Surrogate-model predictions

crystal; space group; case; functional; pairing energy (energy cost of separating the pair) for neutral pair from neutral constituents [eV]
rutile germanium(IV) oxide; P42/mnm; defect pair of Hf on the Ge site and Cd on the Ge site; ML-HSE06 hybrid DFT; 0.28